Neural-network predictions for real and hypothetical materials (not calculations).

ML-DFT (r2SCAN) run on monoclinic LaGeSb4C [#12] finished: optical absorption per unit volume of a small spherical particle in water between 400 and 700 nm = 12 μm²/μm³
ML-DFT (r2SCAN) run on monoclinic La7Mg4In3Cu3Ir [#12] finished: optical absorption per unit volume of a small spherical particle in water between 400 and 700 nm = 20 μm²/μm³
ML-DFT (r2SCAN) run on hexagonal NiAgIr2 [#187] finished: optical absorption per unit volume of a small spherical particle in water between 400 and 700 nm = 12 μm²/μm³
ML-DFT (r2SCAN) run on cubic BaPt4As12 [#204] finished: optical absorption per unit volume of a small spherical particle in water between 400 and 700 nm = 10 μm²/μm³
ML-DFT (r2SCAN) run on tetragonal V4Cr3Ca [#123] finished: optical absorption per unit volume of a small spherical particle in water between 400 and 700 nm = 10 μm²/μm³
ML-DFT (r2SCAN) run on hexagonal Sc3Pt2AuIn3 [#189] finished: optical absorption per unit volume of a small spherical particle in water between 400 and 700 nm = 15 μm²/μm³
ML-DFT (r2SCAN) run on tetragonal LaMgAuSi2 [#119] finished: optical absorption per unit volume of a small spherical particle in water between 400 and 700 nm = 12 μm²/μm³
ML-r²SCAN+rVV10 run on triclinic Hf3Ta2Nb2S9 [#2] finished: optical absorption per unit volume of a small spherical particle in water between 400 and 700 nm = 16 μm²/μm³
ML-DFT (r2SCAN) run on tetragonal Ca4MgGa3PdAu2 [#123] finished: optical absorption per unit volume of a small spherical particle in water between 400 and 700 nm = 26 μm²/μm³
ML-DFT (r2SCAN) run on tetragonal BaPdPb2Ge [#107] finished: optical absorption per unit volume of a small spherical particle in water between 400 and 700 nm = 15 μm²/μm³
ML-DFT (r2SCAN) run on monoclinic Sc2Zn2Ga [#12] finished: optical absorption per unit volume of a small spherical particle in water between 400 and 700 nm = 20 μm²/μm³
ML-DFT (r2SCAN) run on monoclinic AgAu5Cd6 [#12] finished: optical absorption per unit volume of a small spherical particle in water between 400 and 700 nm = 13 μm²/μm³
ML-DFT (r2SCAN) run on rhombohedral Ag2InGa [#160] finished: optical absorption per unit volume of a small spherical particle in water between 400 and 700 nm = 9 μm²/μm³
ML-DFT (r2SCAN) run on triclinic Sc4UCu5Ge2Se9 [#2] finished: optical absorption per unit volume of a small spherical particle in water between 400 and 700 nm = 8.5 μm²/μm³
ML-DFT (r2SCAN) run on hexagonal BaPd2Au3 [#191] finished: optical absorption per unit volume of a small spherical particle in water between 400 and 700 nm = 20 μm²/μm³
ML-DFT (r2SCAN) run on rhombohedral V2Fe3Sb2 [#160] finished: optical absorption per unit volume of a small spherical particle in water between 400 and 700 nm = 10 μm²/μm³
ML-r²SCAN+rVV10 run on monoclinic La3Pd4Zn2 [#12] finished: optical absorption per unit volume of a small spherical particle in water between 400 and 700 nm = 19 μm²/μm³
ML-DFT (r2SCAN) run on rhombohedral BaCu2In [#166] finished: optical absorption per unit volume of a small spherical particle in water between 400 and 700 nm = 34 μm²/μm³
ML-DFT (r2SCAN) run on Pt2AuGa3 [P4/mmm] finished: optical absorption per unit volume of a small spherical particle in water between 400 and 700 nm = 18 μm²/μm³
ML-DFT (r2SCAN) run on tetragonal Ta3Pt5 [#123] finished: optical absorption per unit volume of a small spherical particle in water between 400 and 700 nm = 7.6 μm²/μm³
ML-r²SCAN+rVV10 run on Sn6BiSe3S2 [C2/m] finished: optical absorption per unit volume of a small spherical particle in water between 400 and 700 nm = 9 μm²/μm³
ML-r²SCAN+rVV10 run on BaPt2Sb2 [P21/m] finished: optical absorption per unit volume of a small spherical particle in water between 400 and 700 nm = 23 μm²/μm³
ML-DFT (r2SCAN) run on orthorhombic Zr2Ti2ZnRh3 [#18] finished: optical absorption per unit volume of a small spherical particle in water between 400 and 700 nm = 12 μm²/μm³
ML-r²SCAN+rVV10 run on Ag8GeBiSe5 [P21/m] finished: optical absorption per unit volume of a small spherical particle in water between 400 and 700 nm = 11 μm²/μm³